- PdPt6Sb2 in Immm, (110) surface: ML-DFT (r2SCAN) work function φ 5.04 eV
- KAl4Ge2 in P42/mnm, (201) surface: ML-r2SCAN+rVV10 work function φ 3.61 eV
- Ca2Mg3Pd in P4/mmm, (111) surface: ML-DFT (r2SCAN) work function φ 3.16 eV
- BaLa2NiOsPt in Cmcm, (010) surface: ML-r2SCAN+rVV10 work function φ 2.02 eV
- Ag2Si in I4/mcm, (110) surface: ML-DFT-PBEsol work function φ 4.39 eV
- Co2FeGe in P-3m1, (01-12) surface: ML-DFT (r2SCAN) work function φ 4.66 eV
- Y3Ge in P42/n, (001) surface: ML-DFT-PBEsol work function φ 3.32 eV
- cerium sesquisulfide in I4/mmm, (001) surface: ML-rev-vdW-DF2 work function φ 4.37 eV
- VAl2 in Cmmm, (111) surface: ML-DFT (r2SCAN) work function φ 4.43 eV
- dimagnesium carbide in Pnnm, (010) surface: ML-DFT-PBEsol work function φ 3.39 eV
- SrNiP2 in Cmcm, (021) surface: ML-DFT (r2SCAN) work function φ 3.33 eV
- Zr3Ge in I-4, (110) surface: ML-DFT (r2SCAN) work function φ 3.35 eV